Properties predicted by machine learning for known or invented materials:

We ran ML-r2SCAN+rVV10 on a Sn(100) contact to monolayer HfSe2 and found that its ideal work of separation (unrelaxed) is 0.4 J/m^2.

When monolayer SnSe2 on Rh(100) is calculated with ML-r2SCAN+rVV10, the ideal work of separation (unrelaxed) is 5.2 J/m^2.

When a VN(100) contact to monolayer PdS2 is calculated with ML-r2SCAN+rVV10, the ideal work of separation (unrelaxed) is 0.8 J/m^2.

We ran ML-r2SCAN+rVV10 on a Rh(100) contact to monolayer ZrNCl and found that its ideal work of separation (unrelaxed) is 0.5 J/m^2.

When a Hf(10-10) contact to monolayer MoSSe (Se side down) is calculated with ML-r2SCAN+rVV10, the ideal work of separation (unrelaxed) is 2.2 J/m^2.

When an Ag(111) contact to monolayer Sb2Te3 is calculated with ML-r2SCAN+rVV10, the ideal work of separation (unrelaxed) is 0.8 J/m^2.

When an IrO2(110) contact to monolayer Bi2Te3 is calculated with ML-r2SCAN+rVV10, the ideal work of separation (unrelaxed) is 1.4 J/m^2.

We ran ML-r2SCAN+rVV10 on monolayer HfS2 on CuZn(110) and found that its ideal work of separation (unrelaxed) is 0.5 J/m^2.

When monolayer MoSi2N4 on Ta(110) is calculated with ML-r2SCAN+rVV10, the ideal work of separation (unrelaxed) is 0.3 J/m^2.

When an Os(10-10) contact to monolayer BiOBr is calculated with ML-r2SCAN+rVV10, the ideal work of separation (unrelaxed) is 0.6 J/m^2.

When a PdBi2 contact to monolayer GaS is calculated with ML-r2SCAN+rVV10, the ideal work of separation (unrelaxed) is 0.3 J/m^2.

When monolayer MoSi2N4 on Cu(100) is calculated with ML-r2SCAN+rVV10, the ideal work of separation (unrelaxed) is 0.5 J/m^2.

When a Ga(010) contact to monolayer BiOI is calculated with ML-r2SCAN+rVV10, the ideal work of separation (unrelaxed) is 0.3 J/m^2.

When monolayer PtS2 on NiSi2(111) is calculated with ML-r2SCAN+rVV10, the ideal work of separation (unrelaxed) is 0.7 J/m^2.

We ran ML-r2SCAN+rVV10 on monolayer GaS on Cu(110) and found that its ideal work of separation (unrelaxed) is 0.8 J/m^2.

We ran ML-r2SCAN+rVV10 on monolayer GaTe on CoSi2(110) and found that its ideal work of separation (unrelaxed) is 0.6 J/m^2.